# Surrogate-model predictions for known or invented materials

Calculations on W₃TeO₁₂ [#1] with ML-r²SCAN yield a mean lattice thermal conductivity with one isotope of each element at 300 K by the Boltzmann equation in r2SCAN of 11.3 W/(m K).
With ML-r2SCAN+rVV10, we obtain for Si₉Se₂ [#115] (temperature: 300 K) an isotopically pure lattice thermal conductivity of 23.5 W/(m K).
With ML-r²SCAN, we obtain for GaBCO [#186] a mean lattice thermal conductivity with one isotope of each element at 300 K by the Boltzmann equation in r2SCAN of 78 W/(m K).
With ML-r2SCAN+U, we obtain for ZnSnF₄ [#2] (temperature: 300 K) an isotopically pure lattice thermal conductivity of 1.10 W/(m K).